* Al<sub>x</sub>Ga<sub>1−x</sub>N (x = 0.9375)/In<sub>0.3125</sub>Al<sub>0.625</sub>Ga<sub>0.0625</sub>N interface grown on GaN(0001): ML-HSE06 + spin-orbit coupling (remark: this method failed a lab check) electron barrier from the first layer into the second layer -1.46 eV
* In0.25Al0.625Ga0.125As0.0625Sb0.9375/In0.625Al0.375As on GaSb(001): ML-HSE06 + spin-orbit coupling (remark: this method failed a lab check) electron barrier from the first layer into the second layer -0.94 eV
* In0.25Al0.25Ga0.5As/Al0.1875Ga0.8125As0.1875P0.375Sb0.4375 on GaAs0.8125Sb0.1875(110): ML-HSE06 + spin-orbit coupling (remark: this method failed a lab check) electron barrier from the first layer into the second layer 0.33 eV
* Al<sub>x</sub>Ga<sub>1−x</sub>As (x = 0.8125)/AlAs<sub>1−x</sub>Sb<sub>x</sub> (x = 0.0625) interface grown on GaAs(001): ML-HSE06 + spin-orbit coupling (remark: this method failed a lab check) electron barrier from the first layer into the second layer -0.13 eV